Surrogate-model predictions (not first-principles results)

When barium copper niobium oxide (Ba3CuNb2O9) [C2/m] is calculated with ML-hybrid DFT (HSE06), the ε∞ is 4.58.

When tin sulfide (Sn2S5) [Cc] is calculated with ML-r²SCAN and r²SCAN+rVV10, the ε∞ is 6.63.

We ran ML-r²SCAN and r²SCAN+rVV10 on CuAlP2S6 [C2] and found that its ε∞ is 6.24.

We ran ML-hybrid DFT (HSE06) on Mg3Te2O9 [R-3c] and found that its ε∞ is 3.24.

When lanthanum gadolinium silver oxide (LaGd2AgO6) [P-1] is calculated with ML-HSE06, on the structure from r²SCAN+U, the ε∞ is 4.78.

We ran ML-hybrid DFT (HSE06) on lanthanum copper tin selenide (LaCuSnSe3) [Cmcm] and found that its ε∞ is 9.8.

We ran ML-DFT (r2SCAN) on HgAl2Se4 [Pc] and found that its electronic contribution to the dielectric constant from r2SCAN is 6.26.

We ran ML-DFT (r2SCAN) on BeGa2SnSb2As2 [P-1] and found that its electronic contribution to the dielectric constant from r2SCAN is 13.9.